ML estimates for materials that may not exist (not simulated directly).

ML-r2SCAN+rVV10 run on monoclinic Sr₂ZnBiN (No. 11), 300 K finished: isotopically pure κph = 2.70 W/m-K
ML-r2SCAN+rVV10 run on AgReBr6 (R-3) finished: enthalpy of formation = -0.39 eV/atom
an ML model of a dielectric-dependent hybrid + spin-orbit coupling run on LaAl₀.₅Sc₀.₅O₃/KNbO₃, coherently strained to (001)-oriented KNbO₃ (remark: this method failed a lab check) finished: CBM of the second layer relative to the first layer = -3.32 eV
ML-DFT (r2SCAN) run on Ni₀.₅₅Zr₀.₂₂Ge₀.₂₃ glass (remark: a learned potential made the glass) finished: energy of formation ΔEf = -0.44 eV/atom